Estimates, from a fitted model

Columns: ML-estimated E_g [electronvolts]; ML-estimated enthalpy of formation [eV/atom]
Ag2S0.91Se0.09 = 1.1 -0.12
Pb0.3Cd1.7CuP2O8 = 3.0 -2.02
Cs2ZnF4 = 7.5 -2.91
K6Ba2Sn3I20Br2 = 1.6 -1.20
Cd0.96Cr0.04O = 2.5 -1.37
BaB2ZnO5 = 4.5 -2.70
Co2ScSbO6 = 2.4 -2.11
NaSc7S11 = 2.2 -2.12
W0.99Gd0.01O3 = 2.8 -2.20
Cu1.46Ag0.54ZnSnSe4 = 1.0 -0.47
Li1.2Na0.8HfO3 = 5.7 -2.99
La0.95Ce0.05Ta3O9 [C2221] = 3.9 -3.30
CsMn0.97Mg0.03Bi [P4/nmm] = 0.45 -0.34
Al2SeO2 = 3.9 -2.66
InHg4P4.42Br1.58 = 1.5 -0.26
Rb2Na3Sb2TeS6 = 2.0 -0.94